* Cl2 Nb1 Se2 (space group P1̄), oxygen at the chlorine position: ML-r²SCAN+rVV10 with HSE06 band edges (remark: further charges may be stable) transition level above valence band (0/-1) 1.17 eV
* Si5 Y1 (space group R3̄m): ML-r²SCAN plasma frequency 4.17 eV
* Cu2Pd (space group P6/mmm), (10-10) surface: ML-BEEF-vdW, on RPBE's structures adsorption energy of H by BEEF-vdW -0.19 eV
* Mn5Zn2Hg2Te4Se5 (space group I-4m2): ML-r²SCAN and r²SCAN+rVV10 electronic permittivity 7.89
* As4 Mg9 P8 Y6 (space group P4₂/nbc): ML-r²SCAN, quasi-harmonic to first order mean linear thermal expansion at 300 K by r2SCAN 11.1 10⁻⁶/K
* Co1 Ir1 Si1 (space group P6₃/mmc), neutral iridium vacancy, μ_Ir at the Ir-rich limit: ML-r²SCAN defect formation energy 0.75 eV
* K2MgTiS4 (space group Fddd): ML-r²SCAN+rVV10 predicted band gap 2.55 eV
* TiCr2Pt9 (space group P4/mmm): ML-r²SCAN shear modulus 102 GPa
* Mg5 Ti1 (space group Pmma): ML-r²SCAN predicted band gap 0.00 eV
* NbS₂Br₂ homobilayer: ML-r²SCAN+rVV10 (remark: this method failed a lab check) work of separation 0.224 J/m²
* B5 Pb1 Zr3 (space group P3̄m1), (011̄4) surface plane: ML-r²SCAN work function 3.86 eV
* YNiBi (100)/PrOCl (001): ML-r²SCAN+rVV10 (remark: this method failed a lab check) work of separation 0.68 J/m²
* K1 O4 Sc1 Zn2 (space group R3̄m), at T = 300 K: ML-r²SCAN isotopically pure lattice thermal conductivity 13.1 W/(m K)
* Cr1 Cs1 Te2 (space group R3m), (112̄0) surface plane, from the bulk band edges: ML-HSE ionization energy 3.95 eV
* Al2 Ba1 Ge1 S6 (space group P1), single Ge ↔ Al site swap, charge: 0: ML-r²SCAN+rVV10 energy to exchange two nearby atoms 0.99 eV
* Lu1 O4 Ta1 (space group P2/c), nitrogen at the oxygen position: ML-r²SCAN with HSE06 band edges (remark: further charges may be stable) transition level above valence band (0/-1) 1.91 eV
* In1 Ir1 O6 Sr2 (space group C2/m): ML-PBEsol+U (remark: without LO-TO splitting) top optical phonon 754 cm-1
* Al1 Y1 Zr1 (space group I4/mmm): ML-r²SCAN bulk modulus 71 GPa
* Ag1 Ge2 La1 S6 (space group C2/c): ML-HSE predicted band gap 2.48 eV
* Ca2 O9 Pt1 Rb2 S2 (space group Pnna), temperature: 300: ML-r²SCAN mean lattice thermal conductivity with one isotope of each element at 300 K by the Boltzmann equation in r2SCAN 0.94 W/(m K)
* amorphous SiO₂/HfO₂ with a mixed-oxide dipole layer (50% Mg, 50% Tm): ML-r²SCAN (remark: a learned potential made the glass; this method failed a lab check; the HfO2 is largely crystalline) threshold shift -0.286 V
* H-terminated diamond (111) with an AuSb₂ overlayer: ML-r²SCAN with HSE06 band edges (remark: this method failed a lab check) electron barrier 4.87 eV
* Sc4Sb3 (space group I-43d): ML-r²SCAN+rVV10 (remark: without LO-TO splitting) top optical phonon 233 cm-1
* Sb (011̄2)/ML PdSe₂ junction: ML-r²SCAN+rVV10 unrelaxed work of separation 0.36 J/m²
* Ca(001) on Ta3N5(110) (pseudobrookite structure): ML-r²SCAN+rVV10 (remark: this method failed a lab check) work of separation 1.77 J/m²
* Li4 Mo1 O13 Si2 Zn4 (space group Amm2): ML-r²SCAN shear modulus 36.9 GPa
* AlAs (001) with a Sc₅Sn₃ overlayer: ML-r²SCAN interface energy -0.20 J/m²
* InGaP₂ (110) with a Ti₅Si₃ overlayer: ML-r²SCAN interface energy 0.29 J/m²
* LiAl(CeO3)(OH)2 (space group Cmcm): ML-r²SCAN static permittivity 15.3
* LaSe (100)/Te₂SO₇ (110): ML-r²SCAN+rVV10 (remark: this method failed a lab check) work of separation 2.13 J/m²
* F1 Gd1 O4 S1 (space group P2₁/c): ML-r²SCAN static permittivity 9.4
* Zr (0001)/ZnF₂ (100) contact: ML-r²SCAN+rVV10 with HSE06 band edges (remark: this method failed a lab check) electron barrier 0.77 eV